Machine-learning estimates, not calculations

According to ML-r2SCAN+rVV10, P63/mmc Zn(0001) on C2/m ZnV2O6(001) (remark: this method failed a lab check: work of separation) has a W_sep of 0.48 J m-2.

According to ML-r2SCAN+rVV10, Tl(0001) on a NbN(110) substrate (remark: this method has passed no lab check, and failed one on pairs that react) has a W_sep of 1.68 J m-2.

At the ML-r2SCAN+rVV10 level, a cubic ThN(111)/rhombohedral KLaTe2(01-12) stack (remark: this method failed a lab check: work of separation) shows a W_sep of 1.08 J m-2.

According to ML-r2SCAN+rVV10, a cubic LaMg(100)/NaCl-type InTe(111) stack has a W_sep of 2.41 J m-2.

At the ML-r2SCAN+rVV10 level, a hexagonal K3P(10-10)/cubic BaF2(111) stack shows a W_sep of 0.23 J m-2.

According to ML-r2SCAN+rVV10, a 3C-Ag(110)/tetragonal Pt3Ge(211) stack has a W_sep of 2.33 J m-2.

According to ML-r2SCAN+rVV10, a MAX-phase Zr2InN(10-10)/monoclinic In2Ge2O7(010) stack (remark: this method failed a lab check: work of separation) has a W_sep of 2.18 J m-2.

At the ML-r2SCAN+rVV10 level, a cubic ZrRh3(100)/3C-Ag(111) stack shows a W_sep of 2.94 J m-2.

At the ML-r2SCAN+rVV10 level, a WC-type ZrTe(10-10)/rhombohedral La4Ti3O12(10-14) stack (remark: this method failed a lab check: work of separation) shows a W_sep of 0.4 J m-2.

At the ML-r2SCAN+rVV10 level, a 413 MAX phase AlTi4N3(0001)/orthorhombic RuAs2(101) stack (remark: this method failed a lab check: work of separation) shows a W_sep of 4.34 J m-2.

According to ML-r2SCAN+rVV10, a cubic MgSe(100)/cubic SrTiO3(110) stack has a W_sep of 0.88 J m-2.

According to ML-r2SCAN+rVV10, Pm-3m YbIn(111) on Fm-3m ZrO2(111) (remark: this method failed a lab check: work of separation) has a W_sep of 1.11 J m-2.

According to ML-r2SCAN+rVV10, a tetragonal Ti2N(111)/tetragonal Nb5Se4(110) stack has a W_sep of 2.46 J m-2.

At the ML-r2SCAN+rVV10 level, a hexagonal Ho(0001)/pyrite-type PdSb2(111) stack shows a W_sep of 3.28 J m-2.

According to ML-r2SCAN+rVV10, Fm-3m BaF2(110) on P4mm BaTiO3(210) has a W_sep of 0.95 J m-2.

At the ML-r2SCAN+rVV10 level, a hexagonal SrTa4O11(10-12)/rhombohedral Ba3Nb2O8(01-12) stack shows a W_sep of 1.44 J m-2.

At the ML-r2SCAN+rVV10 level, a tetragonal Hf3Ge(100)/cubic MgSe(100) stack (remark: this method failed a lab check: work of separation) shows a W_sep of 1.69 J m-2.

At the ML-r2SCAN+rVV10 level, a cubic Fe(110)/WC-type ZrTe(11-20) stack shows a W_sep of 2.52 J m-2.

At the ML-r2SCAN+rVV10 level, Pm-3m TbMg(110) on Pm-3m RuAl(110) shows a W_sep of 3.25 J m-2.

According to ML-r2SCAN+rVV10, a rhombohedral RbDyO2(10-14)/cubic GaSb(110) stack has a W_sep of 0.51 J m-2.

At the ML-r2SCAN+rVV10 level, a tetragonal Nb4O5(101)/orthorhombic Ag2BaSnS4(010) stack (remark: this method failed a lab check: work of separation) shows a W_sep of 1.92 J m-2.

According to ML-r2SCAN+rVV10, a hexagonal Pt2B(0001)/hexagonal WB2(0001) stack has a W_sep of 5.92 J m-2.

According to ML-r2SCAN+rVV10, a rutile-type RuO2(101)/α-B6O(10-11) stack (remark: this method failed a lab check: work of separation) has a W_sep of 3.91 J m-2.

According to ML-r2SCAN+rVV10, Al(111) on a LaGaO3(010) substrate (remark: this method failed a lab check: a work of adhesion's change between two substrates) has a W_sep of 2.33 J m-2.

At the ML-r2SCAN+rVV10 level, an orthorhombic PdGe(111)/tetragonal CoPt(100) stack shows a W_sep of 3.53 J m-2.

According to ML-r2SCAN+rVV10, a delafossite PtCoO2(0001)/cubic PbS(100) stack (remark: this method failed a lab check: work of separation) has a W_sep of 3.13 J m-2.

At the ML-r2SCAN+rVV10 level, a cubic KNiF3(100)/α-Li2O(111) stack shows a W_sep of 1 J m-2.

According to ML-r2SCAN+rVV10, a WC-type ZrTe(11-20)/W5Si3-type V5Si3(100) stack has a W_sep of 2.65 J m-2.

According to ML-r2SCAN+rVV10, a face-centered cubic Au(111)/rhombohedral YI3(0001) stack (remark: this method failed a lab check: work of separation) has a W_sep of 0.38 J m-2.

According to ML-r2SCAN+rVV10, a tetragonal HfH2(112)/monoclinic Pd5B2(100) stack has a W_sep of 3.64 J m-2.

At the ML-r2SCAN+rVV10 level, a tetragonal TiGa3(101)/trigonal AgScSe2(10-12) stack (remark: this method failed a lab check: work of separation) shows a W_sep of 1.39 J m-2.

According to ML-r2SCAN+rVV10, Au(111) on IrSi(011) (MnP structure) (remark: this method has passed no lab check, and failed one on pairs that react) has a W_sep of 2.36 J m-2.